These calculated values have been blurred a little, so none is exact

Calculations on the Hf-P pair (Hf_Si–P_Si) in beta-trisilicon tetranitride with approximate HSE06 yield a (+/-) defect level above the top of the valence band of 3.81 eV.

With approximate HSE06, we obtain for the Au-Te pair (Au_Si–Te_Si) in diamond cubic elemental silicon a (+/0) defect level above the top of the valence band of 0.1 eV.

With approximate HSE06, we obtain for the Ca-F pair (Ca_Ga–F_i) in wurtzite gallium mononitride (remark: Ca_Ga–F_i(0) can rearrange into a lower defect; Ca_Ga–F_i can rearrange into a lower defect) a (0/-) defect level above the top of the valence band of 0.43 eV.

Calculations on the S-Li pair (S_O–Li_i) in monoclinic hafnium(IV) oxide with approximate HSE06 (remark: S_O–Li_i(+5) may not be converged; a level of S_O–Li_i may be missing) yield a (5+/3+) defect level above the top of the valence band of 1.22 eV.